Machine-learning estimates, not calculations

tetragonal Ca₄As₂O(101)/rhombohedral RbLuS₂(0001) interface / surrogate r²SCAN+rVV10 / work of separation: 0.56 J/m²